Surrogate-model predictions

crystal; functional; remark; work of separation per unit area [J m⁻²]
YB₂(101̄1) [P6/mmm] on Ar(100) [Fm3̄m]; ML-r2SCAN+rVV10; this method failed a lab check: work of separation; 0.22